Neural-network predictions for materials that may not exist:

Calculations on dilute-limit V incorporation in hexagonal Hf [P63/mmc] with ML-DFT-r2SCAN yield an impurity solution energy relative to its pure element of 0.61 eV.